Values estimated by a neural network for real and hypothetical materials (not calculations)

VNi3/CdZnTe2(001) Schottky junction by ML-r²SCAN => interfacial energy 1.18 J/m²
MnCoSi/c-BN(110) Schottky junction by ML-r²SCAN => interfacial energy 4.82 J/m²
Hf2Ga3/4H-SiC(000-1) Schottky junction by ML-r²SCAN => interfacial energy 1.72 J/m²
Zr3Co/InAlAs2(001) Schottky junction by ML-r²SCAN => interfacial energy -0.56 J/m²
K/Ge(110) Schottky junction by ML-r²SCAN => interfacial energy 0.18 J/m²
Nb3Te/Si(111) Schottky junction, with Sc segregated at the interface by ML-r²SCAN => interfacial energy -0.06 J/m²
NbPtSi/ZnS(001) Schottky junction by ML-r²SCAN => interfacial energy 1.35 J/m²
IrSi on InAlP2(001) by ML-r²SCAN => interfacial energy 1.30 J/m²
Pt3In/ZnSe(001) Schottky junction by ML-r²SCAN => interfacial energy 0.85 J/m²
LaGa2/ZnS(110) Schottky junction by ML-r²SCAN => interfacial energy -0.55 J/m²
Na on BAs(001) by ML-r²SCAN => interfacial energy -0.60 J/m²
Rh2Sb on In2AsP(001) by ML-r²SCAN => interfacial energy 0.38 J/m²
MnAlGe/GaSb(001) Schottky junction by ML-r²SCAN => interfacial energy 1.41 J/m²
IrSn2/InAlAs2(001) Schottky junction by ML-r²SCAN => interfacial energy 0.94 J/m²
Ga/CdTe(001) Schottky junction by ML-r²SCAN => interfacial energy 0.48 J/m²
Ni2In3/c-BN(110) Schottky junction by ML-r²SCAN => interfacial energy 3.82 J/m²
IrGa/diamond(001) Schottky junction by ML-r²SCAN => interfacial energy 3.66 J/m²
TiSb2/AlP(001) Schottky junction by ML-r²SCAN => interfacial energy 1.05 J/m²
LuSi/BAs(001) Schottky junction by ML-r²SCAN => interfacial energy 0.35 J/m²
MgCu2/InGaP2(001) Schottky junction by ML-r²SCAN => interfacial energy 0.29 J/m²
Nb3Ga/BP(110) Schottky junction by ML-r²SCAN => interfacial energy 1.02 J/m²
NiP on CdSe(10-10) by ML-r²SCAN => interfacial energy 1.19 J/m²
ZrIr2/InGaP2(001) Schottky junction by ML-r²SCAN => interfacial energy 0.35 J/m²
VB2/Ge(001) Schottky junction by ML-r²SCAN => interfacial energy 1.86 J/m²